{"compound": "BaAsPd2Ga2", "space_group": "P-3m1", "method": "ML-r²SCAN", "estimated band gap [eV]": 0.00}
{"compound": "Ag(PO₃)₂·2H₂O", "space_group": "P2₁/c, #14", "method": "ML-HSE", "high-frequency dielectric constant": 2.72}
{"compound": "solid solution of iodine in copper at a temperature of 750 K", "method": "ML-r²SCAN", "intergranular segregation free energy [eV]": -1.27}
{"compound": "YBO₃", "space_group": "P1̄, #2", "method": "ML-r²SCAN", "electron band mass [mₑ]": 2.8}
{"compound": "β-Al0.5Ga1.5O3/β-Al1.25Ga0.75O3 on β-Al1.25In0.25Ga0.5O3(001)", "method": "an ML model of a dielectric-dependent hybrid + SOC", "remark": "this method failed a lab check", "Ev(β-Al₀.₅Ga₁.₅O₃) - Ev(β-Al₁.₂₅Ga₀.₇₅O₃) [eV]": 0.21}
{"compound": "KSbO(OH)₄", "space_group": "P4/m, #83", "system": "H interstitial migration, ion charge: 2, path: the easiest", "method": "ML-HSE06 on a learned potential's paths", "E_mig [eV]": 0.42}
{"compound": "(221)-oriented Mn₃Ag₅ surface", "space_group": "Cmmm, #65", "method": "ML-r²SCAN", "work function Φ [eV]": 4.32}
{"compound": "YLuGa₂N₄", "space_group": "Cc, #9", "method": "ML-r²SCAN", "high-frequency dielectric constant": 6.16}
{"compound": "HPN₂", "space_group": "I4̄2d, #122", "system": "substitutional Ta on the H site", "method": "ML-HSE", "remark": "further charges may be stable", "ε(+1/0) − Ev [eV]": 3.64}
{"compound": "largely disordered HfNi on amorphous ZrO2 with 7 O/nm² between them", "method": "ML-r²SCAN", "remark": "a learned potential made the glass", "ideal work of separation with unrelaxed surfaces [J/m^2]": 4.24}
{"compound": "Sr2Co(AsO4)2", "space_group": "Pmma", "method": "ML-r2SCAN+U and HSE06", "high-frequency dielectric constant": 2.96}
{"compound": "Cd2Sn2As3P", "space_group": "C2", "system": "(210) surface", "method": "ML-r2SCAN+rVV10", "surface formation energy [J/m^2]": 0.74}
{"compound": "LaSmSiO5", "space_group": "P21/c", "method": "ML-r²SCAN", "B0 [GPa]": 124}
{"compound": "LaCu₂–GaSb(110) interface", "method": "ML-r²SCAN", "interfacial energy σ [J/m^2]": -1.01}
{"compound": "MgGeO3", "space_group": "Cmcm", "system": "Li on Mg's site", "method": "ML-DD-RSH-CAM", "remark": "further charges may be stable", "ε(0/−1) − Ev [eV]": 2.04}
{"compound": "BiSc₃O₆", "space_group": "Pcca, #54", "method": "ML-r²SCAN", "ε∞ (r2SCAN)": 4.99}
{"compound": "Hf₅Ga₃–InGaP₂(001) interface", "method": "ML-r2SCAN with HSE06 band edges", "remark": "this method failed a lab check", "barrier height ΦBn [eV]": 0.76}
{"compound": "Y₈CSe₃S₄", "space_group": "R3̄m, #166", "method": "ML-r²SCAN", "room-temperature resistivity [uOhm cm]": 42.3}
{"compound": "(001)-oriented Ag₃MgTeS surface", "space_group": "P2₁/m, #11", "method": "ML-r2SCAN+rVV10", "surface formation energy [J/m^2]": 0.46}
{"compound": "Ca₂TlTaO₆", "space_group": "C2/m, #12", "system": "neutral Tl-site vacancy, thallium chemical potential at its upper limit", "method": "ML-r²SCAN", "E_form [eV]": 5.39}
{"compound": "GaAsSb (68.75% Sb)/AlGaAs (25% Al) interface, pseudomorphic on GaAs(110)", "method": "ML-HSE06 + SOC", "remark": "this method failed a lab check", "Ec(Al₀.₂₅Ga₀.₇₅As) - Ec(GaAs₀.₃₁₂₅Sb₀.₆₈₇₅) [eV]": 0.19}
{"compound": "LiLa₆Al₃Se₁₄", "space_group": "R3̄, #148", "system": "neutral Al-site vacancy, aluminum chemical potential at its upper limit", "method": "ML-r²SCAN", "E_form [eV]": 4.57}
{"compound": "monolayer SnS2 on Sn(100)", "method": "ML-r2SCAN+rVV10 with HSE06 band edges", "remark": "this method failed a lab check", "barrier height ΦBn [eV]": 0.20}
{"compound": "BN(0001) (P6₃/mmc) on top of ZnGeP₂(101) (I4̄2d)", "method": "ML-r2SCAN+rVV10 with HSE06 band edges", "Ev(BN) - Ev(ZnGeP₂) [eV]": -1.60}